Machine-learning estimates for real and hypothetical materials.

Y$_5$Cu$_4$Hg [#123] / ML-r2SCAN / Im ε$_{inter}$ at ħω = 2 eV: 7